Learned estimates of DFT results for known or invented materials:

When MnNa2O6Te [R3, no. 146] is calculated with ML-r2SCAN+U, the modulus of elasticity in shear is 47 GPa.
We ran ML-r2SCAN+rVV10 on AsAuK2S4 [P2_1/m, no. 11] (remark: without LO-TO splitting) and found that its ω_max(Γ) is 450 cm-1.